Machine-learning estimates, not calculations

ML-estimated r2SCAN+rVV10 gives Zn(0001) on LaAlO3(10−14) (rhombohedral perovskite structure) (remark: this method failed a lab check: a work of adhesion's change between two substrates) a work of separation of 0.81 J/m².